Rough figures, taken from calculations and perturbed at random

- silicon, N replacing a Si atom beside a C atom occupying a Si site: approximate HSE06 binding energy when E_F lies at the valence band's top -0.36 eV
- HfZrO4 [Pc], Ga atom occupying a Hf site next to Sc substituting for Hf, an ordered alloy: approximate HSE06 (remark: Ga_Hf–Sc_Hf(-4) can rearrange into a lower defect; some electrons of Ga_Hf–Sc_Hf(-4) may be the host's own; the host may rearrange around Ga_Hf–Sc_Hf(-4); some electrons of Ga_Hf(-3) may be the host's own; the host may rearrange around Ga_Hf(-3)) binding energy (positive if they attract) (Fermi level at the conduction band's bottom) -0.29 eV
- α-quartz SiO2, Zr_Si substitutional defect paired with a single F interstitial at nearest-neighbour distance: approximate HSE06 (remark: Zr_Si–F_i(+1) can rearrange into a lower defect; Zr_Si–F_i can rearrange into a lower defect; the host may rearrange around Zr_Si–F_i(+1); F_i(+1) can rearrange into a lower defect; F_i can rearrange into a lower defect) binding energy of the pair in charge state +1 0.74 eV
- wurtzite AlN, Ca on Al's site next to Si on Al's site: approximate HSE06 binding energy at E_F = the valence band's top 0.27 eV
- GaP, Ca in interstitial configuration carrying total charge +2, zinc-blende: approximate r2SCAN long-range migration barrier (in all three dimensions) 1.49 eV
- quartz-type GeO2, Fe interstitial in the +3 charge state, unpaired electrons: 5: approximate r2SCAN diffusion barrier (along [0 0 1]) 0.32 eV
- monoclinic HfO2, complex of C in place of one O atom and a C atom occupying an O site: approximate HSE06 (remark: C_O–C_O(+4) has rearranged away from the named sites; a level of C_O–C_O may be missing) +4/+2 level, VBM-referenced 1.43 eV
- bulk 2H-MoS2, V_S defect immediately neighbouring a vacancy on the S sublattice: approximate HSE06 (remark: v_S–v_S(-3) has its parts in two layers) binding energy (positive if they attract) (Fermi level at the conduction band's bottom) 0.11 eV
- monoclinic ZrO2, nearest-neighbor pair of a H_i interstitial and a Nb_Zr substitution: approximate HSE06 (-1/-2) level measured from the valence band maximum 4.89 eV
- MgO [Fm-3m], B on the Mg site paired with a Na atom occupying a Mg site: approximate HSE06 position of the +1/0 level above the VBM 0.47 eV
- θ-Al2O3, first-neighbour pair formed by a single Al vacancy and one Si atom in place of a host Al atom: approximate HSE06 (remark: the host may rearrange around Si_Al–v_Al(0); the host may rearrange around Si_Al–v_Al(-1)) energy of the 0/-1 transition below the conduction band bottom 5.17 eV
- cubic BN, Mg_B-V_B complex: approximate HSE06 (remark: Mg_B–v_B(-4) may not be converged; Mg_B–v_B can rearrange into a lower defect) thermodynamic charge transition level (-3/-4) from the valence band 5.38 eV